ML-DFT (r2SCAN) predicts that the interface between VNi2Ga and 6H-SiC(000-1) has an energy per unit interface area of 1.58 J/m².
ML-DFT (r2SCAN) predicts that the (0 0 1) facet of ReTi4(PO4)6 (space group No. 2) (from the bulk band edges) has an ionisation energy of 5.89 eV.
ML-hybrid DFT (HSE06) gives ordered Tm3CSe0.5S1.5 (space group No. 12) (remark: 4f levels left out) an estimated bandgap energy of 0.00 eV.
ML-hybrid DFT (HSE06) gives FeGeOCr (space group No. 19) an estimated bandgap energy of 0.00 eV.
ML-DFT (r2SCAN) predicts that the interface between ZrSi and ZnS(001) has an energy per unit interface area of -0.04 J/m².
ML-DFT (r2SCAN) predicts that HgGaInTe4 (space group I-4) has an isotopically pure average lattice thermal conductivity at 300 K (r2SCAN, BTE) of 1.70 W/(m K).
ML-DFT (r2SCAN) predicts that Nb3V3Sb2 (space group No. 155) has a modulus of rigidity (G) of 85 GPa.
ML-r²SCAN+U and HSE06 predicts that RbCo(SO4)2 (space group No. 2) has a static dielectric constant ε0 of 7.8.